Machine-learning estimates for materials that may not exist (not simulated directly).

[ML-r²SCAN] Nb3V10Ga6Fe3Rh18 (No. 10): root mean square (RMS) electron velocity on the Fermi surface = 2.1 ×10⁵ m/s
[ML-r2SCAN+rVV10] Sc5Mo2PdB8C2 (No. 164): Young's modulus (Y) = 358 GPa
[ML-HSE06] YCuO2 (No. 194), point defect Mg_Cu (remark: further charges may be stable): donor ionization energy (+/0) = 1.5 eV
[ML-r²SCAN] Pd7V4In (No. 2): ħω_p,min = 1.7 eV
[ML-r²SCAN] BaLa11Ag (No. 12): interband part of Im ε(ω) at a photon energy of 3 eV = 7.5
[ML-r²SCAN] TiNiZn2 (No. 139): ρλ along the worst axis = 19 ×10⁻¹⁶ Ω m²
[ML-r²SCAN] LaNiAl3 (No. 221): V/N = 19 A^3/atom
[ML-r²SCAN] Pd3Na2Al (Cmmm): C44 = 37 GPa